Values estimated by a neural network:

compound & space group & system & theory & remark & result \\
\hline
tetragonal SrWO4(001)/tetragonal CdSnP2(100) heterojunction & - & - & ML-r²SCAN+rVV10 with HSE06 band edges & - & E_v(SrWO4) - E_v(CdSnP2) -3.4 eV \\
triclinic ZnInAlSeS3 & P1 & - & ML-r2SCAN & - & ε_inf 5.4 \\
TaNi3 on ZnS(110) & - & - & ML-r²SCAN with HSE06 band edges & this method failed a lab check & n-type Schottky barrier 1.3 eV \\
triclinic Sr3MoO6 & P1 & - & ML-r2SCAN & - & rigidity modulus 45 GPa \\
monoclinic Ni3Sb3S6I2Cl & P21/m & Se_Sb defect & ML-r²SCAN with HSE06 band edges & further charges may be stable & (0/+1) thermodynamic transition level above the valence band edge 0.7 eV \\
rhombohedral Li3Ni3TaO7 & R3 & - & ML-r²SCAN+U & - & E_form -2.1 eV per atom \\
monoclinic Cu2B2Se3S & C2 & Cu_i defect & ML-r²SCAN with HSE06 band edges & further charges may be stable & acceptor ionization energy (-1/0) 1.9 eV \\
amorphous In0.8Sc0.2O1.09N0.27 on GaN & - & - & ML-r²SCAN with hybrid band edges & a learned potential made the glass; this method failed a lab check & electron barrier height -1.3 eV \\